Surrogate-model predictions for real and hypothetical materials:

| Crystal | Space group | Theory | Mean electron effective mass [electron masses] |
|---|---|---|---|
| orthorhombic Pr2UTe5 | Pnma, #62 | ML-r²SCAN+rVV10 | 1.04 |
| monoclinic RhMn7O12 | Cm, #8 | ML-hybrid DFT (HSE06) | 1.41 |
| C4H12F10N2Hf2 | P21/c | ML-r²SCAN+rVV10 | 13.6 |
| rhombohedral Cd3ZnBr8 | R-3m, #166 | ML-r²SCAN+rVV10 | 0.31 |
| Ba3Sr2Ca4S9 | Immm | ML-r²SCAN+rVV10 | 0.48 |
| orthorhombic CsLi2TlTiO4 | Pbam, #55 | ML-r²SCAN+rVV10 | 1.29 |
| tetragonal Ba3PdTe4 | P4/mmm, #123 | ML-r²SCAN+rVV10 | 0.49 |
| hexagonal Y5N3O13 | P6_3/m, #176 | ML-DFT (r2SCAN) | 7.8 |